Ca12Y3ScRu8 (Imma, no. 74) was studied in ML-r²SCAN, where its absorption of a small sphere in water (400 to 700 nm) equals 21.6 μm²/μm³.
Nb2Tl5Ir20W3 (Pm, no. 6) was studied in ML-r²SCAN, where its absorption of a small sphere in water (400 to 700 nm) equals 8.45 μm²/μm³.
Sr2GaIn2 (C2/m) was studied in ML-r²SCAN, where its absorption of a small sphere in water (400 to 700 nm) equals 16.3 μm²/μm³.
Within ML-r²SCAN, La2Ag3Bi3Pd12Au12 (P2221) is found to have an absorption of a small sphere in water (400 to 700 nm) of 17.5 μm²/μm³.
Within ML-r²SCAN, Mg3AuAl3 (C2/m) is found to have an absorption of a small sphere in water (400 to 700 nm) of 9.2 μm²/μm³.
Within ML-r²SCAN, AgIr5S8 (F-43m, no. 216) is found to have an absorption of a small sphere in water (400 to 700 nm) of 10.2 μm²/μm³.
Within ML-r²SCAN, Ba3CaGa3 (P63/mmc, no. 194) is found to have an absorption of a small sphere in water (400 to 700 nm) of 19.2 μm²/μm³.
Ba2Ca3Si7 (P-62m) was studied in ML-r²SCAN, where its absorption of a small sphere in water (400 to 700 nm) equals 10.0 μm²/μm³.